Machine-learning estimates for possibly hypothetical materials (not calculations).

We ran ML-r2SCAN meta-GGA on the (111) face of monoclinic Pd$_{2}$Zn$_{2}$Zr (space group No. 12) and found that its surface energy per unit area is 1.51 J m-2. We ran ML-r2SCAN meta-GGA on ErRh3B2 (space group Cccm) (remark: 4f levels left out) and found that its predicted bandgap is 0.00 eV. When KAlPH (space group P63mc) is calculated with ML-r2SCAN meta-GGA, the m$_{e}$* is 0.44 m_0. When the (001) surface of K9La6Sb7Se24 (space group C2/m) is calculated with ML-r2SCAN+rVV10, the IP is 5.06 eV. When amorphous Nb$_{0.73}$Ta$_{0.27}$O$_{2.5}$ is calculated with ML-r2SCAN meta-GGA (remark: a learned potential made the glass), the static relative permittivity ε$_{r}$ is 22.9. When Cr(110) on Y2Si2O7(111) (thortveitite structure) is calculated with ML-r2SCAN+rVV10 with HSE06 band edges, the electron barrier height is 1.94 eV. When orthorhombic N$_{4}$Ti$_{2}$Zr (space group No. 63) is calculated with ML-HSE06 hybrid DFT, the predicted bandgap is 0.00 eV. When the (110) face of triclinic Cr$_{7}$MoO$_{32}$Sr$_{8}$ (space group No. 1) is calculated with ML-r2SCAN meta-GGA, the IP is 7.03 eV. We ran ML-r2SCAN meta-GGA on monoclinic ordered K$_{0.5}$Li$_{0.5}$PO$_{3}$ (space group No. 15) and found that its shear modulus of elasticity is 21.2 GPa. We ran ML-r2SCAN+rVV10 on two-layer Mg$_{2}$Ga$_{2}$Se$_{5}$ (remark: this method failed a lab check) and found that its ideal work of separation is 0.250 J m-2. We ran ML-r2SCAN meta-GGA on the (100) surface of Ba3Zr2O6 (space group Cmc21) and found that its surface energy per unit area is 0.60 J m-2. We ran ML-RPBE on the (101) surface of Ti6Cu29 (space group P-1) and found that its RPBE ΔE$_{ads}$(*C) is 2.06 eV. When monoclinic NSr$_{6}$Zn$_{2}$ (space group No. 14) is calculated with ML-r2SCAN meta-GGA, the ρ(300 K) is 93 μΩ·cm. When Pd(001) on top of matlockite-type BiOCl(001) is calculated with ML-r2SCAN+rVV10 with HSE06 band edges, the electron barrier height is 0.13 eV. We ran ML-HSE06 hybrid DFT on monoclinic AgF$_{3}$Hg$_{2}$ (space group No. 12) and found that its high-frequency dielectric constant ε$_{∞}$ is 4.11. When the junction between AlP$_{0.125}$As$_{0.875}$ and InP (substrate: In$_{0.4375}$Ga$_{0.5625}$P(001)) is calculated with ML-HSE06 + spin-orbit coupling (remark: this method failed a lab check), the VBM of AlAs$_{0.875}$P$_{0.125}$ relative to InP is -0.30 eV.